# Neural-network predictions for materials that may not exist (not simulated directly)

[ML-r²SCAN+rVV10] cubic LuRh₂ (111) deposited on cubic TiC (100), coincidence cell 2 (remark: this method failed a lab check): work of separation = 3.2 J/m²
[ML-r²SCAN+rVV10] hexagonal CuS (0001) deposited on trigonal Li₂ZrF₆ (10-11), coincidence cell 4 (remark: this method failed a lab check): work of separation = 0.3 J/m²
[ML-r²SCAN+rVV10] orthorhombic Ag₃Sn (100) deposited on rhombohedral RbLaSe₂ (0001) (remark: this method failed a lab check): work of separation = 0.3 J/m²
[ML-r²SCAN+rVV10] Pnma SrNbO3(010) on P21/m ZrS3(001), fit 2 (remark: this method failed a lab check): work of separation = 1.4 J/m²
[ML-r²SCAN+rVV10] cubic BP (110) deposited on cubic Au (111) (remark: this method failed a lab check): work of separation = 1.9 J/m²
[ML-r²SCAN+rVV10] rhombohedral Ba₃Nb₂O₈ (0001) deposited on tetragonal SnO₂ (101) (remark: this method failed a lab check): work of separation = 0.6 J/m²
[ML-r²SCAN+rVV10] cubic CsBr (110) deposited on trigonal TiS₂ (0001) (remark: this method failed a lab check): work of separation = 0.2 J/m²
[ML-r²SCAN+rVV10] tetragonal IrO₂ (100) deposited on orthorhombic AlGaN₂ (110) [wurtzite (10-10)] (remark: this method failed a lab check): work of separation = 2.4 J/m²
[ML-r²SCAN+rVV10] I4/mcm Mo5Si3(100) on P-62m Pt2Ge(10-11) (remark: this method failed a lab check): work of separation = 4.0 J/m²
[ML-r²SCAN+rVV10] Pm-3m Ca3SnO(100) on F-43m GaSb(110) (remark: this method failed a lab check): work of separation = 1.1 J/m²
[ML-r²SCAN+rVV10] orthorhombic RuP₂ (101) deposited on orthorhombic YGe₃ (010) (remark: this method failed a lab check): work of separation = 3.0 J/m²
[ML-r²SCAN+rVV10] Pnma LaScO3(100) on Cmcm Ta3N5(110) (remark: this method failed a lab check): work of separation = 1.8 J/m²
[ML-r²SCAN+rVV10] trigonal TiTe₂ (0001) deposited on cubic Sc₃InN (111) (remark: this method failed a lab check): work of separation = 1.6 J/m²
[ML-r²SCAN+rVV10] trigonal PtSe₂ (0001) deposited on trigonal SiO₂ (10-11), coincidence cell 2 (remark: this method failed a lab check): work of separation = 0.6 J/m²
[ML-r²SCAN+rVV10] orthorhombic Ni₂Si (100) deposited on rhombohedral MgB₉N (10-11) (remark: this method failed a lab check): work of separation = 3.5 J/m²
[ML-r²SCAN+rVV10] P63/mmc WSe2(0001) on I4/mmm PbF4(001) (remark: this method failed a lab check): work of separation = 0.5 J/m²
[ML-r²SCAN+rVV10] P-3m1 Ge2As2Te5(0001) on F-43m VFeSb(100) (remark: this method failed a lab check): work of separation = 1.5 J/m²
[ML-r²SCAN+rVV10] cubic Nb (110) deposited on TiSi₂ (010) (Fddd) (remark: this method failed a lab check): work of separation = 4.0 J/m²
[ML-r²SCAN+rVV10] W (110) (Im-3m) deposited on tetragonal Cu₂HgSiTe₄ (110) (remark: this method failed a lab check): work of separation = 2.4 J/m²
[ML-r²SCAN+rVV10] tetragonal MnAl (101) deposited on cubic MgO (100) (remark: this method failed a lab check): work of separation = 0.7 J/m²
[ML-r²SCAN+rVV10] hexagonal Nb₄AlC₃ (0001) deposited on rhombohedral RbLuS₂ (0001) (remark: this method failed a lab check): work of separation = 0.3 J/m²
[ML-r²SCAN+rVV10] orthorhombic Pt₃Ge₂ (001) deposited on orthorhombic Cs₂S₃ (010), coincidence cell 2 (remark: this method failed a lab check): work of separation = 0.7 J/m²
[ML-r²SCAN+rVV10] rhombohedral RbErO₂ (10-14) deposited on cubic Co₂MnSn (111) (remark: this method failed a lab check): work of separation = 1.6 J/m²
[ML-r²SCAN+rVV10] orthorhombic P (010) deposited on tetragonal K₂MgH₄ (001) (remark: this method failed a lab check): work of separation = 0.3 J/m²